Machine-learning estimates, not calculations

crystal & method & remark & interfacial work of separation [J/m2] \\
\hline
RbPrSe$_{2}$(10-14) grown on FeSi(110) & estimated r2SCAN+rVV10 & - & 1 \\
PdCu$_{3}$(100) grown on HoRh(110) & estimated r2SCAN+rVV10 & - & 3.2 \\
Sr$_{2}$Nb$_{5}$O$_{9}$(001) grown on ZrTe(10-10) & estimated r2SCAN+rVV10 & - & 1.1 \\
HfSe$_{2}$(0001) grown on CuAlS$_{2}$(101) & estimated r2SCAN+rVV10 & - & 0.2 \\
Im-3m Mo(100) on Pbcn Rh2S3(100) & estimated r2SCAN+rVV10 & this method failed a lab check: work of separation & 3.6 \\
Sm(0001) grown on LuVO$_{4}$(100) & estimated r2SCAN+rVV10 & this method failed a lab check: work of separation & 2.1 \\
Ni(110) grown on TaC(100) & estimated r2SCAN+rVV10 & - & 3 \\
Si(111) grown on ZrSiO$_{4}$(100) & estimated r2SCAN+rVV10 & - & 1.4 \\
Nb$_{21}$S$_{8}$(100) grown on SrSn(010) & estimated r2SCAN+rVV10 & - & 1.3 \\
Nb$_{3}$Si$_{2}$(100) grown on Bi$_{2}$O$_{3}$(010) & estimated r2SCAN+rVV10 & this method failed a lab check: work of separation & 1.6 \\
Nb$_{4}$AlC$_{3}$(0001) grown on ZrSi$_{2}$(010) & estimated r2SCAN+rVV10 & - & 5.1 \\
I4/mmm ZrAl3(101) on Fm-3m Ir(110) & estimated r2SCAN+rVV10 & - & 5.8 \\